## Sr2YAsO6 in P21/c
ML-r²SCAN+SOC results
valence spin splitting coefficient α: 0.0000 eV Å

## InAgCl4 in I-4, No. 82
ML-r²SCAN+SOC results
valence spin splitting coefficient α: 0.0885 eV Å

## C24H24Sb2O6 in P-1
ML-r²SCAN+SOC results
valence spin splitting coefficient α: 0.0000 eV Å

## Li<sub>3</sub>HF<sub>2</sub> in I4/mmm
ML-r²SCAN+SOC results
valence spin splitting coefficient α: 0.0000 eV Å